ML-HSE06 hybrid DFT gives Ca3Al2C2S2 (space group R-3m) an estimated band-gap energy of 1.61 eV.
ML-r2SCAN meta-GGA predicts that CsAlH5As3O12 (space group Cc) has an E_form of -1.56 eV atom⁻¹.
ML-r2SCAN with HSE06 band edges predicts that a PtPb₄ contact on AlN(0001) (remark: this method failed a lab check) has a barrier height ΦBn of 2.38 eV.
ML-r2SCAN meta-GGA predicts that RbAgNb₂O₆ (space group P1̄) has an E_form of -2.39 eV atom⁻¹.
ML-r2SCAN meta-GGA gives ZrTaMn (space group Imma) a G-modulus of 66 GPa.
ML-r2SCAN meta-GGA predicts that Zr₃Fe deposited on Al₂O₃ (remark: a learned potential made the glass) has an ideal work of separation with unrelaxed surfaces of 3.37 J/m2.
ML-DD-RSH-CAM gives As on the Sn site in SnZnAs₂ (space group P4̄m2) (remark: further charges may be stable) an ε(0/-1) − Ev of 0.87 eV.
ML-r2SCAN meta-GGA predicts that the (110) surface of Mn2Co6C (space group Fm-3m) has an E_vac − EF of 4.37 eV.